InP<sub>0.6875</sub>As<sub>0.3125</sub>/Al<sub>0.0625</sub>In<sub>0.9375</sub>As interface, pseudomorphic on GaAs(001) / ML-HSE06 + spin-orbit coupling (remark: this method failed a lab check) / electron barrier from the first layer into the second -0.2 eV
In0.1875Al0.3125Ga0.5Sb/In0.3125Ga0.6875As on InP(001) / ML-HSE06 + spin-orbit coupling (remark: this method failed a lab check) / electron barrier from the first layer into the second -0.8 eV
Ga<sub>0.1875</sub>In<sub>0.8125</sub>P/GaSb<sub>0.5</sub>P<sub>0.5</sub> interface, pseudomorphic on InP(001) / ML-HSE06 + spin-orbit coupling (remark: this method failed a lab check) / electron barrier from the first layer into the second 0.4 eV
AlP<sub>0.375</sub>As<sub>0.625</sub>/Ga<sub>0.6875</sub>Al<sub>0.3125</sub>P interface, pseudomorphic on GaAs(001) / ML-HSE06 + spin-orbit coupling (remark: this method failed a lab check) / electron barrier from the first layer into the second 0.0 eV
Ga<sub>0.25</sub>In<sub>0.75</sub>As/Ga<sub>0.75</sub>Al<sub>0.25</sub>As interface, pseudomorphic on GaAs<sub>0.4375</sub>Sb<sub>0.5625</sub>(001) / ML-HSE06 + spin-orbit coupling (remark: this method failed a lab check) / electron barrier from the first layer into the second 0.5 eV
Zn0.3125Cd0.6875Se/In0.5Ga0.5As on In0.0625Ga0.9375As(001) / ML-HSE06 + spin-orbit coupling (remark: this method failed a lab check) / electron barrier from the first layer into the second 0.1 eV
Al<sub>0.5</sub>In<sub>0.5</sub>P/In<sub>0.3125</sub>Ga<sub>0.6875</sub>As<sub>0.625</sub>P<sub>0.375</sub> interface, pseudomorphic on Ge(001) / ML-HSE06 + spin-orbit coupling (remark: this method failed a lab check) / electron barrier from the first layer into the second -0.2 eV
InP<sub>0.25</sub>As<sub>0.75</sub>/Al<sub>0.625</sub>Ga<sub>0.375</sub>As<sub>0.6875</sub>Sb<sub>0.3125</sub> interface, pseudomorphic on InP(001) / ML-HSE06 + spin-orbit coupling (remark: this method failed a lab check) / electron barrier from the first layer into the second 1.0 eV
In<sub>0.75</sub>Al<sub>0.25</sub>As<sub>0.875</sub>Sb<sub>0.125</sub>/MgTe<sub>0.75</sub>S<sub>0.25</sub> interface, pseudomorphic on GaSb(001) / ML-HSE06 + spin-orbit coupling (remark: this method failed a lab check) / electron barrier from the first layer into the second 1.3 eV
AlN/In0.25Al0.75N on In0.25Ga0.75N(10−10) / ML-HSE06 + spin-orbit coupling (remark: this method failed a lab check) / electron barrier from the first layer into the second -1.0 eV
GaAs0.125P0.4375Sb0.4375/AlAs on ZnSe(001) / ML-HSE06 + spin-orbit coupling (remark: this method failed a lab check) / electron barrier from the first layer into the second -0.3 eV
MgS0.0625Se0.9375/AlAs0.375P0.625 on InP(001) / ML-HSE06 + spin-orbit coupling (remark: this method failed a lab check) / electron barrier from the first layer into the second -0.6 eV
InP/GaAs0.9375Sb0.0625 on AlP(001) / ML-HSE06 + spin-orbit coupling (remark: this method failed a lab check) / electron barrier from the first layer into the second 0.3 eV
Ga<sub>0.125</sub>In<sub>0.875</sub>N/In<sub>0.5</sub>Ga<sub>0.5</sub>As<sub>0.4375</sub>Sb<sub>0.5625</sub> interface, pseudomorphic on InP(110) / ML-HSE06 + spin-orbit coupling (remark: this method failed a lab check) / electron barrier from the first layer into the second 0.6 eV
AlP/Al0.5Ga0.5P on GaAs(001) / ML-HSE06 + spin-orbit coupling (remark: this method failed a lab check) / electron barrier from the first layer into the second 0.2 eV
CdSe/Al0.0625Ga0.9375Sb on InAs(001) / ML-HSE06 + spin-orbit coupling (remark: this method failed a lab check) / electron barrier from the first layer into the second 0.7 eV
AlSb<sub>0.75</sub>P<sub>0.25</sub>/Al<sub>0.4375</sub>In<sub>0.5625</sub>As interface, pseudomorphic on InP(001) / ML-HSE06 + spin-orbit coupling (remark: this method failed a lab check) / electron barrier from the first layer into the second -0.4 eV
ZnS0.25Se0.75/Ge on GaAs(110) / ML-HSE06 + spin-orbit coupling (remark: this method failed a lab check) / electron barrier from the first layer into the second 0.0 eV
Sn<sub>0.0625</sub>Si<sub>0.9375</sub>/ZnSe<sub>0.75</sub>S<sub>0.25</sub> interface, pseudomorphic on GaAs(110) / ML-HSE06 + spin-orbit coupling (remark: this method failed a lab check) / electron barrier from the first layer into the second 0.2 eV
Ga<sub>0.125</sub>In<sub>0.875</sub>P/Mg<sub>0.75</sub>Zn<sub>0.25</sub>Se interface, pseudomorphic on In<sub>0.25</sub>Ga<sub>0.75</sub>As(001) / ML-HSE06 + spin-orbit coupling (remark: this method failed a lab check) / electron barrier from the first layer into the second 0.5 eV
Ge<sub>0.9375</sub>Si<sub>0.0625</sub>/Zn<sub>0.5</sub>Mg<sub>0.5</sub>S<sub>0.875</sub>Te<sub>0.125</sub> interface, pseudomorphic on Ge(110) / ML-HSE06 + spin-orbit coupling (remark: this method failed a lab check) / electron barrier from the first layer into the second 0.2 eV
AlAs0.9375P0.0625/Ga0.375Al0.625As0.5625P0.4375 on GaAs(110) / ML-HSE06 + spin-orbit coupling (remark: this method failed a lab check) / electron barrier from the first layer into the second 0.1 eV
In<sub>0.625</sub>Ga<sub>0.375</sub>As<sub>0.0625</sub>P<sub>0.9375</sub>/Hg<sub>0.25</sub>Cd<sub>0.75</sub>S<sub>0.9375</sub>Se<sub>0.0625</sub> interface, pseudomorphic on InP(110) / ML-HSE06 + spin-orbit coupling (remark: this method failed a lab check) / electron barrier from the first layer into the second -0.4 eV
InAs/Al<sub>0.625</sub>In<sub>0.375</sub>Sb interface, pseudomorphic on Al<sub>0.625</sub>Ga<sub>0.375</sub>Sb(001) / ML-HSE06 + spin-orbit coupling (remark: this method failed a lab check) / electron barrier from the first layer into the second 1.4 eV